Surrogate-model predictions

monoclinic HfO2, complex formed by the Cu interstitial and an Al atom occupying a Hf lattice site by estimated HSE06 (remark: shallow levels aren't counted) → transition level below conduction band (+1/0) 2.82 eV
4H-SiC (P63mc, No. 186), vacancy-mediated Mo diffusion on the C sublattice, +1 charge state by surrogate r²SCAN → migration barrier 5.08 eV